Estimated by a model fitted to DFT

alpha-quartz SiO2 in P3_221, #154, pair made of an interstitial Fe atom and an interstitial H atom; ML-DFT-HSE06 (remark: shallow levels aren't counted); (+1/0) level relative to the valence band maximum 4.81 eV
wurtzite AlN in P6_3mc, #186, pair made of C substituting for N and Zn substituting for Al; estimated DFT-HSE06; binding energy of the complex (positive if bound) for C_N^+1 + Zn_Al^+1 -> (C_N-Zn_Al)^+2 2.45 eV
orthorhombic YF3 in Pnma, #62, Cd interstitial migration, net charge 0; ML-DFT-HSE06; migration barrier 0.6 eV
baddeleyite-type HfO2, pair made of Y substituting for Hf and an interstitial Fe atom; surrogate DFT-HSE06 (remark: shallow levels aren't counted); (0/−1) level relative to the valence band maximum 3.88 eV
wurtzite GaN, pair made of Mn substituting for Ga and S substituting for N; surrogate DFT-HSE06; binding energy of the complex (positive if bound) for neutral defects 2.45 eV
2H-MoS2 in P63/mmc, Al on Mo's site next to O on S's site; surrogate DFT-HSE06; binding energy of the complex (positive if bound) for Al_Mo^-2 + O_S^0 -> (Al_Mo-O_S)^-2 0.35 eV
zinc-blende GaAs in F-43m, Cu on Ga's site next to Nb on Ga's site; surrogate DFT-HSE06 (remark: shallow levels aren't counted); (−1/−2) level relative to the valence band maximum 1.28 eV
beta-Si3N4 in P63/m, Nb on Si's site next to a vacancy of Si; ML-predicted DFT-HSE06 (remark: shallow levels aren't counted); (−3/−4) level relative to the valence band maximum 4.96 eV